Surrogate-model predictions

Within estimated r2SCAN+rVV10, a film of Pm3̄m KZnF₃(100) on Pm3̄m CsAu(100) is found to have an interface separation energy of 0.8 J/m^2. Within estimated r2SCAN+rVV10, a film of Ibam Ti₆Ge₅(010) on Pm3̄m LaAlO₃(110) (remark: this method failed a lab check: work of separation) is found to have an interface separation energy of 2.3 J/m^2. Within estimated r2SCAN+rVV10, P42/mnm V8N(110) on I-42d AgGaSe2(101) (remark: this method failed a lab check: work of separation) is found to have an interface separation energy of 3 J/m^2. a film of Cmcm TlI(010) on F4̄3m BeSe(110) was studied in estimated r2SCAN+rVV10, where its interface separation energy equals 0.3 J/m^2.